At the ML-r²SCAN level, triclinic Nb2SeS2 (space group P-1, No. 2) shows a modulus of rigidity of 52 GPa.